Surrogate-model predictions

{"compound": "I4/mcm TiSb2(112) on P6/mmm NbAu2(10-10)", "method": "estimated r2SCAN+rVV10", "ideal work of separation [J/m²]": 3.42}
{"compound": "tetragonal MnIr(110)/tetragonal TiAlN2(110) [rock salt (100)] stack", "method": "estimated r2SCAN+rVV10", "ideal work of separation [J/m²]": 2.66}
{"compound": "P63/mmc PtSb(10-10) on Fm-3m ScS(100)", "method": "estimated r2SCAN+rVV10", "ideal work of separation [J/m²]": 1.12}
{"compound": "rhombohedral CuAlO2(01-12)/rock-salt MgO(100) stack", "method": "estimated r2SCAN+rVV10", "ideal work of separation [J/m²]": 1.74}
{"compound": "P-3m1 SiTe2(0001) on R-3 ZnTiO3(0001)", "method": "estimated r2SCAN+rVV10", "remark": "this method failed a lab check: work of separation", "ideal work of separation [J/m²]": 0.44}
{"compound": "hexagonal AlN(11-20)/palmierite-type Sr3V2O8(0001) stack", "method": "estimated r2SCAN+rVV10", "ideal work of separation [J/m²]": 1.18}
{"compound": "cubic SrTe(100)/rhombohedral MgCN2(01-12) stack", "method": "estimated r2SCAN+rVV10", "ideal work of separation [J/m²]": 0.4}
{"compound": "Pd(001) on a ReB2(10−10) substrate", "method": "estimated r2SCAN+rVV10", "remark": "this method has passed no lab check, and failed one on pairs that react", "ideal work of separation [J/m²]": 4.78}